# Values estimated by a neural network (not first-principles results)

When VCu5 [P4/mmm] is calculated with ML-HSE06 hybrid DFT, the estimated band gap is 0.00 eV.
When a V3Zr/amorphous silica stack is calculated with ML-r2SCAN meta-GGA (remark: a learned potential made the glass), the unrelaxed interfacial separation energy per unit area is 2.73 J/m2.
When Zr3Fe8Ir [R3m] is calculated with ML-r2SCAN meta-GGA, the Drude plasma frequency is 2.49 eV.
When Ba2Ca3Sb4 [P21/c] is calculated with ML-r2SCAN meta-GGA, the shear elastic modulus is 23.4 GPa.
We ran ML-r²SCAN+rVV10 on Te2MoWS2 [C2] and found that its bulk modulus is 45.5 GPa.
When RbAgGeF6 [P-1] (at 300 kelvin) is calculated with ML-r²SCAN+U, the κL (isotopically pure) is 0.63 W/m·K.
When the (101) surface plane of MnAl4N5 [I-4] (from the bulk band edges) is calculated with ML-HSE06 hybrid DFT, the ionization energy is 5.60 eV.
When bismuth ferrite (11-20)/gallium antimonide (110) is calculated with ML-r²SCAN+rVV10 with HSE06 band edges, the valence band lineup (BiFeO3 measured from GaSb) is -2.50 eV.
When amorphous Y0.6Lu0.4O1.5 deposited on gallium nitride is calculated with ML-r²SCAN with hybrid band edges (remark: a learned potential made the glass; this method failed a lab check), the conduction band lineup (Y0.6Lu0.4O1.5 measured from GaN) is 1.32 eV.
When a N-on-S substitution in BaS2 [C2/c] is calculated with ML-HSE06 hybrid DFT (remark: further charges may be stable), the acceptor level (-/0) above Ev is 1.94 eV.
We ran ML-r2SCAN meta-GGA on BaGa2Ge2 [P4/nmm] and found that its bulk modulus is 56 GPa.
When ScLiSrO3 [Cc] is calculated with ML-r2SCAN meta-GGA, the bulk modulus is 104 GPa.
We ran ML-r²SCAN+rVV10 on AsTeO4Br [P2_1/m] and found that its electron effective mass is 1.10 m₀.
When Bi11In12S44(PS4) [C2] is calculated with ML-HSEsol, the estimated band gap is 2.19 eV.
We ran ML-HSE06 hybrid DFT on Na2Ni3Ge4O12 [P-1] and found that its high-frequency dielectric constant ε∞ is 3.23.
We ran ML-r2SCAN meta-GGA on VNi2Ga on top of cadmium selenide (0001) and found that its interface energy is 0.53 J/m2.
When C on P's site in Be2Si2AsP3 [C2] is calculated with ML-HSE06 hybrid DFT (remark: further charges may be stable), the acceptor level (-/0) above Ev is 0.05 eV.
We ran ML-r²SCAN+rVV10 on 2L-La2SI2 (remark: this method failed a lab check) and found that its work of separation is 0.207 J/m2.
We ran ML-r2SCAN meta-GGA on the (102) surface plane of AlTa2Ge [P4_2/mmc] and found that its electron work function is 4.19 eV.
When Tb6Zr2InHg3Ge4 [Pm] is calculated with ML-r²SCAN+rVV10 (remark: 4f levels left out), the estimated band gap is 0.00 eV.
We ran ML-r²SCAN with HSE06's shift on glassy CaO-Al2O3-Sc2O3-Ta2O5 (22.4 mol% Al2O3, 6.8 mol% Sc2O3 and 6.8 mol% Ta2O5, balance CaO) (remark: a learned potential made the glass; this method failed a lab check) and found that its estimated Tauc gap energy ET is 5.41 eV.
When Ca3Pb4S7 [C2/m] is calculated with ML-r²SCAN and r²SCAN+rVV10, the high-frequency dielectric constant ε∞ is 7.98.
We ran ML-r2SCAN meta-GGA on a pair of In_Li and Li_In antisite defects in Li2Y5In9 [P4/nmm] (charge: 0) and found that its energy cost of swapping two nearby atoms is 0.85 eV.
We ran ML-r²SCAN+rVV10 with HSE06 band edges on monoclinic gallium oxide (100)/arsenic telluride (001) and found that its valence band lineup (Ga2O3 measured from As2Te3) is -2.99 eV.